Within ML-DFT-r2SCAN, the (100) CuGeTi$_4$ surface (P4/mcc, No. 124) is found to have a work function of 3.89 eV.
Within ML-DFT-r2SCAN, the (001) surface of Mg6PdZn (I4/mmm) is found to have a work function of 3.53 eV.
Within ML-DFT-PBEsol, the (001) surface of NbMoW4 (C2) is found to have a work function of 4.41 eV.
Within ML-DFT-r2SCAN, the (001) BiCa$_5$Cu$_2$ surface (I4/mcm, No. 140) is found to have a work function of 3.51 eV.
the (01$\bar{1}$1) BaPdPt$_2$Si$_2$ surface (P$\bar{3}$m1, No. 164) was studied in ML-DFT-r2SCAN, where its work function equals 3.51 eV.
Within ML-DFT-r2SCAN, the (010) PdPt$_2$ surface (Imma, No. 74) is found to have a work function of 5.34 eV.
Within ML-DFT-r2SCAN, the (201) Fe$_{32}$Ta$_3$V surface (C2/m, No. 12) is found to have a work function of 4.19 eV.
The (012) surface of Fe2Cu3 (P21/m) was studied in ML-rev-vdW-DF2, where its work function equals 4.89 eV.